Estimates, from a fitted model

Columns: ML-estimated energy gap [eV]; ML-estimated bulk modulus [GPa]; ML-estimated Debye temperature [kelvin]
Ag3 S8 Ti2 Tl3: 1.57 32.8 170
KDy₀.₁Y₀.₉Te₂O₆: 3.69 36.6 267
Ag2 Ge1 Ni1 S4: 1.49 57 228
Sr₁.₆₆Ba₀.₃₄ScTaO₆: 4.52 162 486
In2 O6 Si1 Zn1: 4.01 153 443
CuAl₀.₂In₀.₈Se₂: 1.22 58 228
Ca1 Cu3 Mo1 O11 Sr4: 1.74 108 408
NiTe₀.₃₇₆S₁.₅₀₄: 0.51 69 323
Rb₀.₂Cs₃.₈CuSe₄HO₀.₅: 1.56 16.8 127
Ge₀.₁Si₀.₉Pb₂O₄: 3.51 46.4 249
Cr2 Cs2 Mg1 Se5: 1.23 28.8 182
As2 Fe1 Li1 O7: 2.50 71 458
I9 Li3 Ru2: 1.25 15.1 126
Ca3S2O: 4.53 73 446
Al0.3In0.7N (Fm-3m): 2.17 196 536
Ge1 Na2 Sr1 Te4: 1.37 22.3 160